ML-HSE predicts that ScV3In2O12 (P1, triclinic) has an electronic permittivity of 4.0.
ML-HSE gives SrCaAl2F10 (Imm2, orthorhombic) an electronic permittivity of 2.0.
ML-HSE gives Sn2YLuO6 (Fm-3m, cubic) an electronic permittivity of 4.4.
ML-PBE0 gives Cs2SrHfO4 (I-4, tetragonal) an electronic permittivity of 2.8.
ML-HSE predicts that Sr3Cr2O5Cl2 (Imm2, orthorhombic) has an electronic permittivity of 3.8.
ML-r²SCAN and r²SCAN+rVV10 gives YLu3Se2S4 (Cccm) an electronic permittivity of 6.2.
ML-r²SCAN gives Nb5Se3S2F10 (C2/m) an electronic permittivity by r2SCAN of 5.5.
ML-r²SCAN and HSE06 gives BaCu(PO4)F (P212121) an electronic permittivity of 3.0.
ML-HSE predicts that Al7Zn2In3S2N10 (P3, trigonal) has an electronic permittivity of 4.8.
ML-r²SCAN predicts that NaLuP2S6 (P3m1, trigonal) has an electronic permittivity by r2SCAN of 4.6.
ML-r²SCANh gives Zn2Ti3O8 (C2/m, monoclinic) an electronic permittivity of 4.8.
ML-HSE gives Sb2Mo3O10(TeO3)2 (C2/c, monoclinic) an electronic permittivity of 4.5.
ML-HSE gives ZrAl3Bi3P2Se15 (P2/c, monoclinic) an electronic permittivity of 8.
ML-r²SCAN+U and HSE06 gives MgMnO2 (P21/m, monoclinic) an electronic permittivity of 3.7.
ML-r²SCAN gives Tl2TeSeO (Cc, monoclinic) an electronic permittivity by r2SCAN of 11.
ML-r²SCAN predicts that Cs2KRhH6 (Fm-3m, cubic) has an electronic permittivity by r2SCAN of 3.2.
ML-HSE gives FrCu3O2 (P-3m1) an electronic permittivity of 3.9.
ML-r²SCANh gives C15H17N3O4 (P-1, triclinic) an electronic permittivity of 2.9.
ML-HSE predicts that Tl2Sb2O(PO4)2 (C2/c, monoclinic) has an electronic permittivity of 3.5.
ML-r²SCAN predicts that LaAlN2 (Pna21, orthorhombic) has an electronic permittivity by r2SCAN of 6.3.
ML-HSE predicts that Ni2GaSbO6 (P4mm, tetragonal) has an electronic permittivity of 4.1.
ML-r²SCAN predicts that HgCdTe2 (P42/m) has an electronic permittivity by r2SCAN of 6.5.
ML-HSE predicts that Zn2SeS (I-42d, tetragonal) has an electronic permittivity of 5.6.
ML-r²SCAN gives Ca2CuF6 (P42/mnm, tetragonal) an electronic permittivity of 2.2.